All values below are estimates from a machine-learned model of what the named method would give, not calculations or measurements. Some random noise has been added.

In the ML-predicted HSE06 description of monolayer MoS2 containing Sb substituting for S and an adsorbed Mn atom as nearest neighbours, the neutral-pair binding energy (positive when the pair is more stable than its separate neutral parts) is 1.6 eV.
As for the 1NN complex of the Ru_Hf substitutional defect with the Te-on-O substitution in hafnon, HfSiO4 (remark: all defects neutral), the defect-defect binding energy with ML-predicted HSE06 comes out at 3.0 eV.
Our ML-predicted HSE06 estimate of the pairwise binding energy for one Pd atom adsorbed on the sheet adjacent to a single Mn adatom in monolayer WSe2 (remark: all defects neutral) is about 2.2 eV.
In the ML-predicted HSE06 description of Sn occupying one W site with the F-on-Se substitution as its nearest neighbour in monolayer WSe2, the binding energy (separated minus paired, all defects neutral) is about 2.1 eV.
System: monolayer WSe2 containing Te on the Se sublattice and C at a site normally held by W as nearest neighbours; functional: ML-predicted HSE06; binding energy (neutral pair relative to its separate neutral parts, positive if bound): 0.6 eV.
For one Cd atom in place of a host Ge atom and vanadium at an interstitial site on neighbouring sites in quartz-type GeO2, the pair binding energy (energy of the isolated neutral defects minus that of the neutral pair) at the ML-predicted HSE06 level of theory is 8.2 eV.
Method: ML-predicted HSE06; property: pair dissociation energy (energy needed to split the neutral pair into isolated neutral defects); structure: an interstitial O atom paired with Ta at an interstitial site at nearest-neighbour distance in bulk 2H-WS2; value: 1.9 eV.
In the case of the Hf interstitial in the first coordination shell of one F atom in an interstitial position in orthorhombic Si2N2O (remark: all defects neutral), the pair binding energy from ML-predicted HSE06 is about 5.8 eV.
For the nearest-neighbour pair of one N atom in place of a host O atom and a single Y atom replacing Ti in anatase TiO2, the defect binding energy (pair and separate parts all uncharged, positive means bound) at the ML-predicted HSE06 level of theory is -0.4 eV.
The ML-predicted HSE06 number for the association energy (energy released on pairing, with all species neutral) of the Zn interstitial immediately neighbouring the As-on-O substitution in θ-Al2O3 is 4.0 eV.
Here the neutral-pair binding energy (positive when the pair is more stable than its separate neutral parts) for an extra Nb atom between lattice sites paired with interstitial Co at nearest-neighbour distance in GaN (P63mc) is given by ML-predicted HSE06 as about 2.6 eV.
With ML-predicted HSE06, the neutral-pair binding energy for bixbyite Sc2O3 with the B_i defect sitting right next to the Ta_i defect is 0.51 eV.
Applied to a pair of adjacent defects in bulk 2H-MoS2 comprising C substituting for Mo and a single Cr interstitial, ML-predicted HSE06 gives the pairing energy (isolated neutral defects minus neutral pair, positive if bound) as 4.3 eV.
The ML-predicted HSE06 number for the neutral binding energy (referenced to the two isolated neutral defects, positive if pairing is favoured) of the first-neighbour pair formed by the Si-on-Mo substitution and the Br_S substitutional defect in bulk 2H-MoS2 is 1.9 eV.
The neutral binding energy (referenced to the two isolated neutral defects, positive if pairing is favoured) for a single Sc atom replacing In immediately neighbouring Nb occupying one Ga site in InGaAs2, according to ML-predicted HSE06, is about 0.3 eV.
